ML-r²SCAN gives vanadium dissolved at low concentration in fcc Rh a heat of solution from its element of -1.73 eV.